Mg4OsN4 in P-1, No. 2, (001) facet, from the bulk band edges
functional: ML-HSE
IP: 3.81 eV

Ga8Sn7Te20Se in P2_1/c, No. 14, antisite tellurium on the tin sublattice (TeSn)
functional: ML-HSE
remark: further charges may be stable
(1+/0) CTL above the VBM: 0.24 eV

amorphous Si50La29Al21 oxynitride with 14% N
functional: ML-HSE
remark: a learned potential made the glass
estimated Eg including tail states: 4.71 eV

Ag2Lu4O7 in C2/m, No. 12, (100) facet
functional: ML-r2SCAN+rVV10
IP: 5.26 eV

Sc4CuFe2 in Cmcm, No. 63
functional: ML-r²SCAN
Drude plasma frequency: 2.18 eV

RbBa2Ni2F11 in I4/mmm, No. 139
functional: ML-r2SCAN+U
bulk modulus: 49.9 GPa

GeSbTeSe glass (atomic ratio Ge:Sb:Te:Se = 11:45:31:13)
functional: ML-r2SCAN+rVV10
remark: a learned potential made the glass
elastic modulus (E): 24.3 GPa

Na2LiCePaBr12 in C2/m, No. 12
functional: ML-r2SCAN+rVV10
CBM effective mass: 47 m₀

CaMn2Br6 in C2/m, No. 12
functional: ML-HSE
estimated bandgap: 4.53 eV

K2LiVBr6 in C2/m, No. 12
functional: ML-r2SCAN+U
CBM effective mass: 9.3 m₀

Li2AtBr in P3m1
functional: ML-r2SCAN+rVV10
CBM effective mass: 0.32 m₀

KI(100) (Fm-3m) with a CuAu3(100) (Pm-3m) overlayer
functional: ML-r2SCAN+rVV10 with HSE06 band edges
remark: this method failed a lab check
electron Schottky barrier: 2.07 eV